Estimated by a model fitted to DFT

formula; method; remark; work of separation W_sep [J m-2]
P-4m2 Si3Ge(112) [diamond structure (110)] on R3c BiAlO3(11-20); ML-r2SCAN+rVV10; -; 2.59
Fd-3m YRh2(100) on I-4 ZnAl2Te4(100); ML-r2SCAN+rVV10; this method failed a lab check: work of separation; 2.09
monoclinic ScAl3N4 (010) [wurtzite (11-20)]/tetragonal SrCu2O2 (100); ML-r2SCAN+rVV10; -; 2.19
F-43m ZnTe(111)B on P-3m1 CaMg2As2(0001); ML-r2SCAN+rVV10; -; 0.62